Estimates for ideal, clean interfaces

Crystal  Theory  Remark  Work of separation [J/m²]
MoC(10-11) [P-6m2]/InI(111) [Cmcm] interface  ML-r2SCAN+rVV10  this method failed a lab check: work of separation  1.2